Estimates, from a fitted model

Columns: ML-estimated forbidden gap [electron volts]; ML-estimated static dielectric constant; ML-estimated room-temperature thermal conductivity [W/mK]; ML-estimated formation enthalpy [eV/atom]; ML-estimated polycrystalline bulk modulus [gigapascals]
Si$_{1.5}$Ge$_{1.5}$Ga$_2$ = 0.77 24 10 -0.04 71
Li$_2$Se$_4$SnSr = 2.25 12 1.4 -1.3 32.4
Ga$_{1.6}$Cu$_{0.04}$S$_{2.96}$ = 2.63 9 3.5 -0.8 36.7
Mn$_{0.97}$S$_{0.4}$O$_{1.6}$ = 4.16 10 2.6 -1.8 87
NaSc0.9Fe0.1O2 = 3.84 14 5.2 -3.0 118
CuGeSm$_3$Te$_7$ = 0.92 19 0.71 -1.1 47.0
Cd$_3$Se$_8$Si$_2$Sr$_2$Te = 2.44 12 0.54 -1.0 40.2
C$_3$H$_6$As$_{3.8}$P$_{0.2}$O$_3$ = 2.87 5.3 2.4 -0.30 11.1
Si$_6$Cl$_{10}$O$_{6.25}$S$_{0.75}$ = 6.33 3.8 1.7 -2.0 11.8
Cd0.9Mg0.1S = 2.64 9 5.0 -0.9 60
Ti0.15Zr0.85Se2 = 0.69 55 3.4 -1.4 37.5
Lu$_{0.17}$Er$_{0.83}$VO$_4$ = 3.70 11 6.5 -3.2 139
Mg2Sn0.92Ge0.08 (Fm-3m) = 0.36 24 4.4 -0.26 42.9
La0.2Yb0.8ScO3 = 4.13 25 3.5 -3.9 174
trigonal CdInLuS$_4$ (P3m1, no. 156) = 2.55 11 2.6 -1.3 70
Sr$_{0.94}$Ca$_{0.06}$TaO$_2$N = 2.18 80 4.1 -2.6 183